Every entry in this file is a machine-learned estimate of what the listed functional would return, not a calculated or measured result. Some random noise has been added.

With the estimated r2SCAN functional, the relaxed work of separation (impurity left on the energetically preferred surface) for the Ga(010)/MgF2(100) (rutile structure) boundary decorated with 12.5 atoms of Al per square nanometre (remark: not checked against measurements) works out to 0.3 J/m².
What does estimated HSE06 give for the complex binding energy (sum of the two neutral formation energies minus that of the neutral pair) of the 1NN complex of one Pd atom in place of a host Ge atom with one Br atom in place of a host Ge atom in SiGe, ordered as zinc blende (the real alloy is random)? 1.8 eV.
In estimated HSE06, the pairwise binding energy associated with θ-Al2O3 containing interstitial S and the Hf_i defect as nearest neighbours (remark: all defects neutral) is about 5.69 eV.
We report the estimated r2SCAN+rVV10 film-substrate work of separation (including relaxation, with the impurity remaining on the surface where it is more stable) for AgMg(110) deposited over 1.3e15 atoms/cm² of Cl on rhombohedral MoB2-type MoB2(10-14) (remark: this method has passed no lab check, and failed one on pairs that react) as 0.63 J/m2.
If estimated r2SCAN is used for a layer of Cr(110) on a substrate of NiGe(011) (MnP structure) with 12.6 F atoms per square nanometre sandwiched between them (remark: not checked against measurements), the resulting relaxed adhesion energy (work per area to split the interface, minimized over which surface keeps the impurity) is 0.00 J/m2.
[estimated r2SCAN] The segregation energy (final minus initial energy as the dopant leaves the semiconductor interior for the best interface site) for one Te atom in place of a host Si atom at the interface of V2B3 (relaxed from COD 1510956) on Si(001) (remark: an idealized interface) is -1.9 eV.
Checked the estimated r2SCAN best-site segregation energy (interface minus semiconductor interior) for VCoSi (relaxed from COD 8102916) on Si(111) with Ga at a site normally held by Si at the interface (remark: an idealized interface) and got about -0.3 eV.
The estimated HSE06 prediction for the total cluster binding energy of a single In4V defect in Si (remark: all defects neutral) is 6.85 eV.
Next is an interface between amorphous SrO and SiGe(001) containing Zn at an interstitial site (remark: an idealized interface; a learned potential made the glass), where estimated r2SCAN puts the interface segregation energy at about -1.2 eV.
At the estimated r2SCAN+rVV10 level, the relaxed separation work for the NiAl(110)/TiO2-ended SrTiO3(001) (cubic perovskite structure) interface with C impurities at 8.8e14 cm⁻² (remark: this method failed a lab check: a work of adhesion's change between two substrates) is about 1.1 J/m2.
Note that the estimated r2SCAN segregation energy for the CuGa2 (relaxed from COD 1524302)/Si(111) heterointerface hosting B at a site normally held by Si (remark: an idealized interface) is -0.55 eV.
